Estimated by a model fitted to DFT

{"compound": "Fd-3m LiGa(111) deposited on P-3m1 CaI2(0001)", "method": "ML-estimated r²SCAN+rVV10", "remark": "this method failed a lab check: work of separation", "work of separation [J/m2]": 0.23}
{"compound": "Pmmn Cu3Sn(001) on Pbcn W2C(111)", "method": "ML-estimated r²SCAN+rVV10", "work of separation [J/m2]": 3.29}
{"compound": "Cmmm BiTi8O7(010) deposited on P-6m2 WC(10-11)", "method": "ML-estimated r²SCAN+rVV10", "work of separation [J/m2]": 3.43}
{"compound": "C2/m NbTe2(20-1) deposited on I4_1/amd CaCrO4(100)", "method": "ML-estimated r²SCAN+rVV10", "remark": "this method failed a lab check: work of separation", "work of separation [J/m2]": 0.33}
{"compound": "P4/mmm Ba2Nb5O9(001) deposited on P6_3/mmc PtSb(10-10)", "method": "ML-estimated r²SCAN+rVV10", "work of separation [J/m2]": 1.18}
{"compound": "R-3m B13C2(0001) deposited on P-3m1 HfS2(0001)", "method": "ML-estimated r²SCAN+rVV10", "remark": "this method failed a lab check: work of separation", "work of separation [J/m2]": 1.17}
{"compound": "P63/mmc Dy(10-11) on P63/mmc Ta2AlC(0001)", "method": "ML-estimated r²SCAN+rVV10", "work of separation [J/m2]": 3.44}
{"compound": "P6_3/mmc Zn(0001) deposited on C2/m ZnV2O6(001)", "method": "ML-estimated r²SCAN+rVV10", "remark": "this method failed a lab check: work of separation", "work of separation [J/m2]": 0.48}
{"compound": "P4/nmm ZrS(001) deposited on Fd-3m YPt2(110)", "method": "ML-estimated r²SCAN+rVV10", "work of separation [J/m2]": 1.59}
{"compound": "P6/mmm NdGa2(10-12) deposited on Fm-3m Na2Se(111)", "method": "ML-estimated r²SCAN+rVV10", "remark": "this method failed a lab check: work of separation", "work of separation [J/m2]": 0.76}
{"compound": "Cmcm ScGe2(021) deposited on R32 Ni3Se2(01-12)", "method": "ML-estimated r²SCAN+rVV10", "work of separation [J/m2]": 1.94}
{"compound": "Pnma GdGaO3(100) deposited on F-43m CdSe(110)", "method": "ML-estimated r²SCAN+rVV10", "work of separation [J/m2]": 0.56}
{"compound": "Fd-3m YIr2(111) deposited on P6_422 TaSi2(10-10)", "method": "ML-estimated r²SCAN+rVV10", "work of separation [J/m2]": 4.24}
{"compound": "Y(0001)–Sc-terminated ScB2(0001) (aluminium diboride type) interface", "method": "ML-estimated r²SCAN+rVV10", "remark": "this method has passed no lab check, and failed one on pairs that react", "work of separation [J/m2]": 2.37}
{"compound": "Pm-3m NiAl(110) deposited on Cmcm CaTi2O4(001)", "method": "ML-estimated r²SCAN+rVV10", "work of separation [J/m2]": 1.77}
{"compound": "R3m NiS(11-20) deposited on P6/mmm TiB2(0001)", "method": "ML-estimated r²SCAN+rVV10", "work of separation [J/m2]": 4.49}